# Machine-learning estimates for possibly hypothetical materials (not calculations)

With ML-r2SCAN on a learned potential's paths, we obtain for S migration by the interstitial mechanism in Al16C8TeS7 (I-4) (path: the easiest) a migration barrier of 1.06 eV.
Calculations on O migration by the interstitial mechanism in Te2O (P-3m1) (path: the easiest) with ML-r2SCAN on a learned potential's paths yield a migration barrier of 0.54 eV.
With ML-r2SCAN on a learned potential's paths, we obtain for strontium vacancy (V$_{Sr}$) diffusion in monoclinic strontium orthogermanate (P2$_{1}$/c, No. 14) (ion charge: 2, path: the easiest) a migration barrier of 1.71 eV.
With ML-r2SCAN on a learned potential's paths, we obtain for Li migration by the vacancy mechanism in Li2GeS3 (Cmc21) (charge: 1, path: the easiest) a migration barrier of 0.46 eV.
With ML-r2SCAN on a learned potential's paths, we obtain for migration of the strontium interstitial in trigonal O6 Os2 Sr1 (P$\bar{3}$1m, No. 162) (ion charge: 2, path: the easiest) a migration barrier of 0.94 eV.
Calculations on O migration by the vacancy mechanism in Sr8ZrTi7O24 (I4mm) (charge: -2, path: the easiest) with ML-HSE06 on a learned potential's paths yield a migration barrier of 0.59 eV.
With ML-HSE06 on a learned potential's paths, we obtain for Ca migration by the vacancy mechanism in Ca3SiPo5 (Pnma) (charge: 2, path: the easiest) a migration barrier of 0.67 eV.
With ML-r2SCAN on a learned potential's paths, we obtain for Ba migration by the vacancy mechanism in Ba4YTiMnInO10 (P21/c) (charge: 2, path: the easiest) a migration barrier of 2.03 eV.
Calculations on migration of the vanadium interstitial in orthorhombic Mn1 Pd4 V1 (Pmmm, No. 47) (path: the easiest) with ML-r2SCAN on a learned potential's paths yield a migration barrier of 0.87 eV.
Calculations on O migration by the vacancy mechanism in BaO (P63mc) (charge: -2, path: the easiest) with ML-r2SCAN on a learned potential's paths yield a migration barrier of 0.76 eV.
Calculations on oxygen vacancy (V$_{O}$) diffusion in pyrite-type germanium(IV) oxide (path: the easiest) with ML-r2SCAN on a learned potential's paths yield a migration barrier of 1.33 eV.
Calculations on migration of the silver interstitial in rhombohedral silver cobaltite (R$\bar{3}$m, No. 166) (ion charge: 1, path: the easiest) with ML-r2SCAN on a learned potential's paths yield a migration barrier of 0.20 eV.
Calculations on hydrogen vacancy (V$_{H}$) diffusion in triclinic C$_{14}$H$_{14}$N$_{4}$O$_{2}$ (P$\bar{1}$, No. 2) (ion charge: 3, path: the easiest) with ML-HSE06 on a learned potential's paths yield a migration barrier of 0.72 eV.
Calculations on O migration by the vacancy mechanism in Al2As3RuO12 (Pbcn) (charge: -2, path: the easiest) with ML-r2SCAN+U on a learned potential's paths yield a migration barrier of 1.10 eV.
Calculations on nickel vacancy (V$_{Ni}$) diffusion in monoclinic nickel(II) molybdate (P2/c, No. 13) (ion charge: 2, path: the easiest) with ML-r2SCAN+U on a learned potential's paths yield a migration barrier of 1.88 eV.
With ML-HSE06 on a learned potential's paths, we obtain for zinc vacancy (V$_{Zn}$) diffusion in monoclinic zinc metaborate (Pc, No. 7) (ion charge: 2, path: the easiest) a migration barrier of 0.78 eV.
With ML-r2SCAN on a learned potential's paths, we obtain for copper vacancy (V$_{Cu}$) diffusion in orthorhombic Cu1 Ge6 Tb2 (Amm2, No. 38) (path: the easiest) a migration barrier of 1.04 eV.
With ML-r2SCAN on a learned potential's paths, we obtain for migration of the zinc interstitial in cubic N1 Zn3 Zr3 (Fd$\bar{3}$m, No. 227) (path: the easiest) a migration barrier of 0.41 eV.
Calculations on oxygen vacancy (V$_{O}$) diffusion in orthorhombic rhenium(II) oxide (Pnma, No. 62) (path: the easiest) with ML-r2SCAN on a learned potential's paths yield a migration barrier of 1.90 eV.
Calculations on migration of the platinum interstitial in hexagonal Pt1 Ta4 Zn2 (P6$_{2}$22, No. 180) (path: the easiest) with ML-r2SCAN on a learned potential's paths yield a migration barrier of 1.04 eV.
With ML-HSE06 on a learned potential's paths, we obtain for protactinium vacancy (V$_{Pa}$) diffusion in monoclinic Cr1 O5 Pa1 (C2, No. 5) (ion charge: 2, path: the easiest) a migration barrier of 2.57 eV.
With ML-HSE06 on a learned potential's paths, we obtain for sulfur vacancy (V$_{S}$) diffusion in rhombohedral Bi1 S3 Sc1 (R3c, No. 161) (ion charge: -2, path: the easiest) a migration barrier of 0.57 eV.
Calculations on migration of the oxygen interstitial in delafossite copper(I) chromite (ion charge: -2, path: the easiest) with ML-r2SCAN+U on a learned potential's paths yield a migration barrier of 0.80 eV.
With ML-r2SCAN on a learned potential's paths, we obtain for Ge migration by the vacancy mechanism in La3Pd5Ge (Imma) (path: the easiest) a migration barrier of 1.63 eV.
With ML-r2SCAN+rVV10 on a learned potential's paths, we obtain for arsenic vacancy (V$_{As}$) diffusion in rhombohedral tetraarsenic triselenide (R$\bar{3}$m, No. 166) (path: the easiest) a migration barrier of 1.00 eV.
Calculations on migration of the lead interstitial in monoclinic Ag1 As1 Pb1 S3 (P2$_{1}$/c, No. 14) (ion charge: 1, path: the easiest) with ML-r2SCAN on a learned potential's paths yield a migration barrier of 0.46 eV.
Calculations on O migration by the vacancy mechanism in Sc2O3 (P-3m1) (charge: -2, path: the easiest) with ML-r2SCAN on a learned potential's paths yield a migration barrier of 0.53 eV.
With ML-r2SCAN+rVV10 on a learned potential's paths, we obtain for migration of the indium interstitial in tetragonal As1 In2 P1 (P$\bar{4}$m2, No. 115) (path: the easiest) a migration barrier of 0.72 eV.
Calculations on O migration by the vacancy mechanism in ZnWO4 (P2/c) (charge: -2, path: the easiest) with ML-r2SCAN on a learned potential's paths yield a migration barrier of 1.13 eV.
Calculations on lanthanum vacancy (V$_{La}$) diffusion in monoclinic La2 O12 Se3 (C2/c, No. 15) (ion charge: 3, path: the easiest) with ML-r2SCAN on a learned potential's paths yield a migration barrier of 1.94 eV.
Calculations on vanadium vacancy (Vac$_{V}$) diffusion in orthorhombic oxovanadium(V) phosphate (Ama2, No. 40) (ion charge: 1, path: the easiest) with ML-HSE06 on a learned potential's paths yield a migration barrier of 2.10 eV.
Calculations on sulfur vacancy (V$_{S}$) diffusion in triclinic C$_{7}$H$_{7}$NO$_{3}$S (P$\bar{1}$, No. 2) (ion charge: 2, path: the easiest) with ML-HSE06 on a learned potential's paths yield a migration barrier of 1.23 eV.